# Estimates from a network trained on simulations for known or invented materials

| formula | space group | method | energy separation between the two lowest conduction bands [eV] |
|---|---|---|---|
| SrBeTe2 | Pnma | ML-r2SCAN+rVV10 | 0.09 |
| cubic Rb₃RhH₆ | No. 225 | ML-r2SCAN | 0.69 |
| tetragonal In₂SbAsO₈ | No. 139 | ML-r2SCAN | 3.58 |
| triclinic Rb₂Ba₃Na₄F₁₂ | No. 1 | ML-r2SCAN | 1.13 |
| trigonal CoScTeO₆ | No. 149 | ML-r2SCAN+U | 0.22 |
| monoclinic Mn₃SbO₉ | No. 9 | ML-r2SCAN | 0.09 |
| Zn3Ga2Te6 | R3 | ML-r2SCAN+rVV10 | 0.33 |
| cubic seleninyl difluoride | No. 205 | ML-r2SCAN+rVV10 | 0.01 |
| monoclinic lanthanum(III) selenate | No. 15 | ML-r2SCAN | 0.16 |
| monoclinic S₆H₁₄AgClN₂O₄ | No. 11 | ML-r2SCAN+rVV10 | 0.01 |
| Ca4As2IH | R-3m | ML-r2SCAN+rVV10 | 0.27 |
| trigonal ZnBe₃Te₄ | No. 156 | ML-r2SCAN+rVV10 | 0.21 |
| hexagonal yttrium selenide fluoride | No. 194 | ML-r2SCAN | 0.49 |
| monoclinic K₂Pt(CN)₄I₂ | No. 14 | ML-r2SCAN | 0.06 |
| orthorhombic La₃ScS₆ | No. 58 | ML-r2SCAN+rVV10 | 0.36 |
| monoclinic Na₅VWSe₈ | No. 5 | ML-r2SCAN | 0.06 |